* Si/Si0.15625Ge0.84375 heterojunction (substrate: GaAs(001)): ML-HSE06 + SOC (remark: this method failed a lab check) valence band offset Ev(Si) − Ev(Si0.15625Ge0.84375) -0.47 eV
* (Tm,Ge)Ox-inserted amorphous SiO2/HfO2 (inserted cations: 50% Tm, 50% Ge): ML-r²SCAN (remark: a learned potential made the glass; this method failed a lab check; the HfO2 is largely crystalline) ΔVth -0.129 V
* CaSn0.5Ge0.5O3/NaTa0.5Sb0.5O3 heterojunction (substrate: NdScO3(001)): an ML model of a dielectric-dependent hybrid + SOC (remark: this method failed a lab check) conduction band offset Ec(NaTa0.5Sb0.5O3) − Ec(CaSn0.5Ge0.5O3) 0.59 eV
* Gd5Si3/GaAs(110): ML-r²SCAN interfacial energy -1.07 J/m^2
* largely disordered PtY/Al2O3 interface, with 4.5 interfacial O atoms per nm²: ML-r²SCAN (remark: a learned potential made the glass; this method failed a lab check) effective gate work function φm,eff 3.55 eV
* Sn(101)/monolayer ZrS3: ML-r2SCAN+rVV10 with HSE06 band edges (remark: this method failed a lab check) n-type SBH 0.10 eV
* VH14PtC9NO4 (P-1): ML-r2SCAN+rVV10 conduction-band effective mass 12.2 m_0
* Hf (P6/mmm), dilute Ru solute: ML-r²SCAN solution energy E_sol (elemental solute reference) 0.36 eV
* Pt3Sn/AlAs(001): ML-r²SCAN interfacial energy -0.12 J/m^2
* Nb7Cu5Pt8 (I4/mmm): ML-r²SCAN predicted band-gap energy 0.00 eV
* MgPdO3 (P-31c), O self-interstitial (O_i): ML-DD-RSH-CAM (remark: further charges may be stable) donor level (+/0) above Ev 1.26 eV
* Pm-3m TaIr3(110) on R-3c Ni3C(10-14): ML-r2SCAN+rVV10 (remark: this method failed a lab check) work of separation 5.19 J/m^2
* Na6MnS4 (Pca2_1): ML-r2SCAN+rVV10 and HSE06 optical dielectric constant 3.59
* Rb16Ag8Bi4AsP3 (Amm2): ML-HSE predicted band-gap energy 1.35 eV
* Pr3HoV4Ge4 (P4/nmm), Ho–V antisite pair, charge: 0: ML-r²SCAN E_f (close antisite pair) 1.58 eV
* MgNbO4 (P-1), (110) surface: ML-r²SCAN valence band maximum below the vacuum level 6.84 eV
* (Sr,V)Ox-inserted amorphous SiO2/HfO2 (inserted cations: 75% Sr, 25% V): ML-r²SCAN (remark: a learned potential made the glass; this method failed a lab check; the HfO2 is largely crystalline) ΔVth -0.917 V
* Ti2CuSe6 (C2/m): ML-r2SCAN+rVV10 formation energy from the elements -0.87 eV/atom
* non-crystalline Ga2O3–TiO2 (39.9 mol% Ga2O3, 60.1 mol% TiO2): ML-r²SCAN (remark: a learned potential made the glass) εs 17.2
* Tb2Au2Ga (P4/mbm), neutral Tb vacancy, Tb-rich: ML-r²SCAN ΔEf 3.11 eV
* non-crystalline Ge26As29Se19S26 (at.%): ML-r2SCAN with HSE06's shift (remark: a learned potential made the glass; this method failed a lab check) predicted Tauc gap 1.34 eV
* MnGa2F6 (C2/c), (11-2) surface, from the bulk band edges: ML-r2SCAN+U valence band maximum below the vacuum level 7.45 eV
* Ca3Ti2O7(100) on top of tetragonal GeS2(001): ML-r2SCAN+rVV10 with HSE06 band edges valence band offset Ev(Ca3Ti2O7) − Ev(GeS2) 0.94 eV
* In0.6875Ga0.3125As0.8125P0.1875/AlAs0.6875Sb0.3125 heterojunction (substrate: InP(001)): ML-HSE06 + SOC (remark: this method failed a lab check) valence band offset Ev(In0.6875Ga0.3125As0.8125P0.1875) − Ev(AlAs0.6875Sb0.3125) 0.07 eV
* Ta3Zn/HfO2 interface: ML-r²SCAN (remark: a learned potential made the glass) work of adhesion Wad for rigid separation 2.35 J/m^2
* MgZn (Pm-3m), (221)-oriented surface: ML-r²SCAN surface formation energy 0.85 J/m^2
* non-crystalline SiO2–La2O3–ZrO2 (56.4 mol% SiO2, 22.7 mol% La2O3, 20.9 mol% ZrO2): ML-r2SCAN with HSE06's shift (remark: a learned potential made the glass; this method failed a lab check) predicted Tauc gap 5.84 eV
* Sn8Ni3W2 (P-1), (10-1)-oriented surface: ML-r²SCAN workfunction 4.32 eV
* NiTi4N3 (P63/mmc): ML-r²SCAN predicted band-gap energy 0.00 eV
* amorphous Ti36Si32Zr32 oxide: ML-r2SCAN+rVV10 (remark: a learned potential made the glass) formation energy -3.29 eV/atom
* a-W76Fe17B7 (at.%): ML-r²SCAN (remark: a learned potential made the glass; the modulus is about 15% above a fully relaxed glass's) Young's modulus of elasticity 218 GPa
* Ni2In3 on Ga2AsP(110): ML-r2SCAN with HSE06 band edges (remark: this method failed a lab check) n-type SBH 1.16 eV